Machine-learning estimates, not calculations

Crystal; Symmetry; System; Functional; Result
wurtzite gallium mononitride; -; nitrogen-site carbon neighboring an interstitial potassium atom; surrogate HSE06; E_bind for C_N (q = -1) + K_i (q = +1) → (C_N–K_i) (q = 0) (isolated defects minus complex) 0.67 eV
ferroelectric orthorhombic hafnium(IV) oxide; -; oxygen-site nitrogen neighboring oxygen-site sulfur; ML-estimated HSE06; E_bind for Fermi level at the host's own trapped hole's level (isolated defects minus complex) -4.36 eV
4H-carborundum; P6_3mc, hexagonal; silicon-site indium neighboring an interstitial fluorine atom; surrogate HSE06; E_bind for Fermi level in the middle of the gap (isolated defects minus complex) -0.19 eV
diamond cubic elemental silicon; -; substitutional bromine neighboring an interstitial lithium atom; surrogate HSE06; E_bind for Br_Si (q = +1) + Li_i (q = +1) → (Br_Si–Li_i) (q = +2) (isolated defects minus complex) 0.13 eV